- NiSi on AlN(0001): ML-r2SCAN with HSE06 band edges (remark: this method failed a lab check) Schottky barrier to the conduction band 2.67 eV